ML-r²SCAN predicts that Ag2 Ir3 in #12 has a largest atomic moment of 0.361 μB.
ML-r²SCAN predicts that K1 Li1 Se2 Zn1 in #12 has a total infrared intensity of 967 km/mol.
ML-DD-r²SCANH with spin-orbit coupling predicts that Al4 Ca1 Mg1 N8 Sr4 in #5 has an excess of the least direct gap over the band gap by DD-r2SCANH of 0.046 eV.
ML-r²SCAN predicts that Ga2 S3 Se1 Zn1 in #1 has a hole polaron mass of 0.87 m_e.
ML-r²SCAN+rVV10 predicts that Cu2 Pd1 Se6 in #12 has an interband ε2 (1.25 eV) of 25.0.
ML-r²SCAN gives Cd2 Dy2 Ge1 S7 in #113 (T/K = 300) a frequency below which heat is carried (90%) of 73.0 cm-1.
ML-r²SCAN gives Ir28 Rh8 Sr1 Ta7 Zn1 in #189 a reflectance (450 nm) of 59.2 %.
ML-r²SCAN shifted to the HSE06 gap predicts that As4 Bi6 Cd1 O20 in #1 has a refractive index at long wavelengths of 2.08.
ML-r²SCAN+rVV10 predicts that amorphous Sr48Se38Te14 (remark: a learned potential made the glass) has a mean bond length of 2.762 Å.
ML-r²SCAN gives Au3 Ga2 Pd3 in #12 a states at the Fermi level of 0.322 per eV per atom.
ML-r²SCAN gives B2 Ni2 Pd1 Rh1 in #99 a transverse sound speed of 2.95 km/s.
ML-r²SCAN+rVV10 gives Br6 Li1 Na1 Pb2 in #146 a cohesive energy with spin-orbit coupling of 2.69 eV/atom.